{"compound": "Ce3MnTlVPt", "space_group": "R-3m", "method": "ML-r2SCAN", "ħω_p (max) [eV]": 2.1}
{"compound": "CrSe (chromium(II) selenide)", "space_group": "P-6m2", "method": "ML-r²SCAN+rVV10", "ħω_p (max) [eV]": 3.1}
{"compound": "La2SrPt4Bi3", "space_group": "P-4m2", "method": "ML-r²SCAN+rVV10", "ħω_p (max) [eV]": 3.1}
{"compound": "Au2Rh2Zn3", "space_group": "C2/m", "method": "ML-r2SCAN", "ħω_p (max) [eV]": 5.6}
{"compound": "Ba3PtO", "space_group": "C2/c", "method": "ML-r²SCAN+rVV10", "ħω_p (max) [eV]": 1.7}
{"compound": "Ag6ZnAl3", "space_group": "P2_1/m", "method": "ML-r2SCAN", "ħω_p (max) [eV]": 7.1}
{"compound": "Nb2Rh4Ir3", "space_group": "C2/m", "method": "ML-r2SCAN", "ħω_p (max) [eV]": 4.4}
{"compound": "Zr3VS6", "space_group": "R-3", "method": "ML-r2SCAN", "ħω_p (max) [eV]": 2.7}